The numbers that follow are not calculations or measurements: all are machine-learned estimates of what the specified method would give. Some random noise has been added.

ML-predicted r2SCAN meta-GGA | the Pt7Cu/Si(110) heterointerface hosting the manganese interstitial (remark: an idealized interface) | interfacial segregation energy | about -1.53 eV
For reference, the ML-predicted r2SCAN meta-GGA interface segregation energy (referenced to the dopant inside the semiconductor, negative if the best interface site attracts it) for beryllium occupying one Ge site at the Ge(111) face beneath a layer of Mo3Ge (remark: an idealized interface) is -2.0 eV.
Applied to sulfur at an interstitial site at the interface between Ba and SiGe(110) (remark: an idealized interface), ML-predicted r2SCAN meta-GGA gives the bulk-to-interface transfer energy (dopant energy at the best interface site minus that in the semiconductor) as about -4.1 eV.
For the segregation energy (dopant energy at the best interface site minus that inside the semiconductor) of the S_i defect at the interface between Cr3Si and SiGe(110) (remark: an idealized interface), ML-predicted r2SCAN meta-GGA yields -2.06 eV.
ML-predicted HSE06 hybrid DFT predicts the pair binding energy (neutral pair from neutral constituents, isolated defects minus complex) for bromine incorporated on the arsenic sublattice adjacent to the arsenic vacancy in AsGa to be 2.5 eV.
In ML-predicted HSE06 hybrid DFT, the binding energy (positive if they attract) (between neutral defects) associated with substitutional cobalt adjacent to niobium at an interstitial site in diamond-cubic Ge (Fd$\bar{3}$m, No. 227) is about 2.48 eV.
The impurity-modified work of separation that ML-predicted r2SCAN+rVV10 assigns to Nb(110) on Ti2N(111) (anti-rutile structure) with hydrogen at a dose of 1.0e15 cm^-2 where the two meet (remark: this method has passed no lab check, and failed one on pairs that react) is 3.1 J m⁻².
Note on a Ta–H defect pair (Ta_Si–H_Ge) in zincblende SiGe (alloy with ordered site occupancy): complex binding energy (positive means attraction) for neutral defects with ML-predicted HSE06 hybrid DFT is about 3.2 eV.
